P-B-O-N glass (cation ratio P:B = 78:22, N/(N+O) = 0.24) by ML-r²SCAN+rVV10 (remark: a learned potential made the glass) => density 2.5 g/cm³
ZnSiWGeO$_{x}$ glass (Zn:Si:W:Ge = 45:32:16:7) by ML-r²SCAN+rVV10 (remark: a learned potential made the glass) => density 4.5 g/cm³
TiInO$_{x}$ glass (Ti:In = 52:48) by ML-r²SCAN+rVV10 (remark: a learned potential made the glass) => density 5.4 g/cm³
amorphous Zr77Li13Al10 oxide by ML-r²SCAN+rVV10 (remark: a learned potential made the glass) => density 5.1 g/cm³